# Approximate values from a learned model for real and hypothetical materials (not calculations)

Within ML-PBEsol, MnZn2 (space group P4/mmm) is found to have a room-temperature resistivity of 19.0 μΩ·cm. Within ML-r2SCAN with HSE06 band edges, Eu on Pt's site in Rb3LiSc3PtO9 (space group C2/c) (in the growth that favours it most) (remark: further charges may be stable) is found to have a formation energy (EF = Eg/2) of 1.84 eV. Within ML-r²SCAN, La5Ga2Te2 (space group Cmce) is found to have a room-temperature resistivity of 222 μΩ·cm. 1T-Li₂NiO₂ was studied in ML-r²SCAN, where its estimated band gap Eg equals 3.03 eV. Within ML-r²SCAN, Ti2InN (space group P63/mmc) is found to have an average linear thermal expansion coefficient at room temperature of 8.8 ppm/°C. C₅FY₆ (space group C2/m) was studied in ML-HSE06, where its estimated band gap Eg equals 0.00 eV. Within ML-r²SCAN, In₃MnO₂₄Sn₄Y₈ (space group Cc) is found to have a formation enthalpy of -2.81 eV/atom. Within ML-r2SCAN with HSE06's shift, amorphous Mg47Hf32Al21 oxide (remark: a learned potential made the glass; this method failed a lab check) is found to have an estimated Tauc band gap of 5.54 eV. Within ML-r2SCAN+rVV10 with HSE06 band edges, monolayer ZrS₂/Mo(111) (remark: this method failed a lab check) is found to have a φBn of 0.53 eV. A (110) slab of BaHg₂Sb₂ (space group P4/mnc) was studied in ML-r²SCAN, where its surface energy σ equals 0.33 J/m^2. Within ML-r2SCAN and HSE06, SrMn2O4(O2)2 (space group Fddd) is found to have a static dielectric constant κ of 9.7. Within ML-r²SCAN, a (104) slab of Ca₃Li₂Pd₂Rh₃Ta₁₀ (space group P4̄m2) is found to have a vacuum work function of 3.56 eV. the In₀.₄₃₇₅Al₀.₃₇₅Ga₀.₁₈₇₅As–GaAs heterointerface, (001) orientation, at the in-plane lattice constant of GaSb was studied in ML-HSE06 + SOC (remark: this method failed a lab check), where its VBO (In₀.₄₃₇₅Al₀.₃₇₅Ga₀.₁₈₇₅As relative to GaAs) equals -0.34 eV. Within an ML model of the study of adsorption in HSE06+D4 (starting from r2SCAN's structures), the (010) surface of Ti9O2 (space group Pbam) is found to have a hydrogen adsorption energy E_ads at the HSE06-D4 level of -1.48 eV. Within ML-r²SCAN, CuMg₂NaO₄ (space group P4/mmm) is found to have a conduction-band effective mass of 0.80 m0. Within ML-r²SCAN, a (001) slab of Ca₂CrO₅ (space group C2/m) (from the bulk band edges) is found to have a valence band maximum below the vacuum level of 6.40 eV.